ML estimates for known or invented materials

[ML-r²SCAN with HSE06 band edges] monoclinic Cu₂Ga₂SeS₃ (C2), point defect Ge_Se, in the growth regime where the defect forms most readily (remark: further charges may be stable): formation energy with Fermi level in mid gap = 1.72 eV
[ML-r²SCAN with HSE06 band edges] monoclinic Be₂HgSnSeS₃ (Cm), point defect Li_Be, in the growth regime where the defect forms most readily (remark: further charges may be stable): formation energy with Fermi level in mid gap = -0.07 eV
[ML-r²SCAN+rVV10 with HSE06 band edges] orthorhombic Cs₂BeHfS₄ (Fddd), point defect V_Hf, in the growth regime where the defect forms most readily (remark: further charges may be stable): formation energy with Fermi level in mid gap = 1.91 eV
[ML-r²SCAN with HSE06 band edges] orthorhombic Ge₂Sb₄Ir₂Se₅S₇ (Aem2), point defect Ir_Se, in the growth regime where the defect forms most readily (remark: further charges may be stable): formation energy with Fermi level in mid gap = 2.41 eV
[ML-r²SCAN with HSE06 band edges] cubic CaO (Fm3̄m), point defect N_O, in the growth regime where the defect forms most readily (remark: further charges may be stable): formation energy with Fermi level in mid gap = 0.92 eV
[an ML model of the study of a defect (r²SCAN+rVV10, against HSE06's band edges)] MoSe2 (R3m), interstitial N (remark: further charges may be stable): defect's formation energy in mid-gap, under the growth that favours it = 3.21 eV
[ML-r²SCAN with HSE06 band edges] majindeite (Mg₂Mo₃O₈), point defect Li_Mg, in the growth regime where the defect forms most readily (remark: further charges may be stable): formation energy with Fermi level in mid gap = 0.55 eV
[an ML model of the study of a defect (r²SCAN, against HSE06's band edges)] orthorhombic Al₂TiO₅ (Pnma), point defect Naᵢ (remark: further charges may be stable): defect's formation energy in mid-gap, under the growth that favours it = 0.54 eV
[ML-r²SCAN with HSE06 band edges] SrTiN2 (P4/nmm), interstitial Fe, in the growth that favours it most (remark: further charges may be stable): formation energy with Fermi level in mid gap = 1.85 eV
[ML-r²SCAN with HSE06 band edges] cubic CsRb₂As (Fm3̄m), point defect O_As, in the growth regime where the defect forms most readily (remark: further charges may be stable): formation energy with Fermi level in mid gap = 1.22 eV
[ML-r²SCAN with HSE06 band edges] tetragonal CuMg₂AlSe₄ (I4̄2m), point defect Zn_Cu, in the growth regime where the defect forms most readily (remark: further charges may be stable): formation energy with Fermi level in mid gap = 0.35 eV
[an ML model of the study of a defect (r²SCAN, against HSE06's band edges)] hexagonal Mg₂Ti₃O₈ (P6₃mc), point defect Mn_Ti (remark: further charges may be stable): defect's formation energy in mid-gap, under the growth that favours it = -0.04 eV